Estimates, from a fitted model

# ML-estimated high-frequency permittivity
Yb$_{2}$Cr$_{2}$CdO$_{7}$ is 4.71
Mg$_{0.52}$Zn$_{0.48}$O is 3.19
Br$_{15}$Li$_{3}$Nd$_{8}$S$_{6}$ is 4.36
Tm$_{3}$Ag$_{3}$P$_{2}$Se$_{3}$S$_{6}$ is 6.8
PrNbS4 is 8.8
TeSe$_{2}$ is 14.0
Sc$_{1.94}$Cr$_{0.06}$CdS$_{4}$ is 6.0
BaCu$_{2}$SnO$_{4}$ is 4.27
Zn$_{0.94}$Fe$_{0.06}$O is 3.82
Ce2Lu3Te2Cl11 is 3.90
AgCoF$_{4}$ is 2.98
Sr$_{0.95}$Fe$_{0.05}$Br is 4.25
Tl0.05Zn0.95O is 3.91
Ta$_{3}$I$_{2}$Br$_{17}$ is 4.79
AlVO$_{4}$ is 3.77
TbRuO$_{3}$ (#62) is 6.7
SnS$_{6}$Te$_{2}$ is 8.9
Tb$_{2}$CuO$_{4}$ is 5.9
AlP$_{0.18}$As$_{0.82}$O$_{4}$ is 2.48
Li$_{2}$ErVO$_{5}$ is 3.65
Cr$_{0.52}$Mn$_{0.48}$S is 9.5
Al$_{0.94}$La$_{0.06}$N is 4.46
PrH3 is 8.3
NiC$_{12}$I$_{2}$N$_{4}$ is 3.35
RbMnI3 is 3.89
RbFe(WO$_{4}$)$_{2}$ is 3.50
PtI$_{2}$ (#164) is 8.2
SrCu$_{3}$Si$_{4}$O$_{12}$ is 3.03
Pb$_{0.84}$Sn$_{0.16}$Te is 35.1
KBi$_{3}$As$_{3}$F$_{25}$ is 2.35
KTaSiS5 is 5.9
TiCd$_{4}$Se$_{3}$O$_{15}$ is 3.50